Machine-learning estimates for real and hypothetical materials (not calculations)

compound; symmetry; method; remark; result
amorphous Tm0.5Ta0.5O1.45N0.36 on GaN; -; ML-r2SCAN with hybrid band edges; "a learned potential made the glass; this method failed a lab check; 4f levels left out"; conduction band offset of Tm0.5Ta0.5O1.45N0.36 with respect to GaN 1.09 eV
orthorhombic CsTi6(CN2)2F21; #42; ML-r2SCANh; without LO-TO splitting; highest-frequency Γ mode without LO–TO splitting 2258 cm⁻¹